# Neural-network predictions for materials that may not exist (not first-principles results)

Formula  Symmetry  Functional  Birefringence at 589 nm
NbO(PO$_{4}$) (niobium oxide phosphate)  Pnma, No. 62  ML-r2SCAN shifted to the HSE06 gap  0.079
AlVO$_{4}$ (aluminium orthovanadate)  Cmme, No. 67  ML-r2SCAN shifted to the HSE06 gap  0.113